A fitted model's guesses for known or invented materials

crystal; theory; remark; density [g/cm³]
amorphous Ge16Te53Se31; ML-r²SCAN+rVV10; a learned potential made the glass; 5.06
amorphous Hf28S72; ML-r²SCAN+rVV10; a learned potential made the glass; 6.08
amorphous Sb52Se48; ML-r²SCAN+rVV10; a learned potential made the glass; 5.46
amorphous Sc39Te61; ML-r²SCAN+rVV10; a learned potential made the glass; 4.87
amorphous Fe45Co30P14Al11; ML-r²SCAN; a learned potential made the glass; 7.08
amorphous 71.7Nb2O5–17Y2O3–11.3TiO2 (mol%); ML-r²SCAN+rVV10; a learned potential made the glass; 4.55
amorphous 60Ga2O3–40In2O3 (mol%); ML-r²SCAN+rVV10; a learned potential made the glass; 5.97
amorphous Co53Si47; ML-r²SCAN; a learned potential made the glass; 6.68
amorphous 71TiO2–23.2Al2O3–5.8La2O3 (mol%); ML-r²SCAN+rVV10; a learned potential made the glass; 3.99
amorphous Si0.59Al0.41O0.584N0.807; ML-r²SCAN+rVV10; a learned potential made the glass; 2.97
amorphous Y54Hf46 oxide; ML-r²SCAN+rVV10; a learned potential made the glass; 7.19
amorphous W0.46Zr0.4Al0.14O2.148N0.162; ML-r²SCAN+rVV10; a learned potential made the glass; 5.67
amorphous LaO0.371N0.753; ML-r²SCAN+rVV10; a learned potential made the glass; 6.06
amorphous W48N52; ML-r²SCAN; a learned potential made the glass; 13.48
amorphous Ga0.49Si0.45Al0.06O1.276N0.299; ML-r²SCAN+rVV10; a learned potential made the glass; 3.72
amorphous Fe43P42Mo15; ML-r²SCAN; a learned potential made the glass; 6.66
amorphous 61.1TiO2–33.7HfO2–5.3Ta2O5 (mol%); ML-r²SCAN+rVV10; a learned potential made the glass; 6.26
amorphous Fe62Zr29C9; ML-r²SCAN; a learned potential made the glass; 7.15
amorphous 76.5SiO2–23.5P2O5 (mol%); ML-r²SCAN+rVV10; a learned potential made the glass; 2.35
amorphous 44.9Ta2O5–42.5TiO2–12.6B2O3 (mol%); ML-r²SCAN+rVV10; a learned potential made the glass; 6.07
amorphous Co46B32Fe22; ML-r²SCAN; a learned potential made the glass; 7.71
amorphous Ta53Zr38Al9 oxide; ML-r²SCAN+rVV10; a learned potential made the glass; 6.67
amorphous Sb27P10Zn8Se55; ML-r²SCAN+rVV10; a learned potential made the glass; 4.86
amorphous Ta63Si37 oxide; ML-r²SCAN+rVV10; a learned potential made the glass; 5.57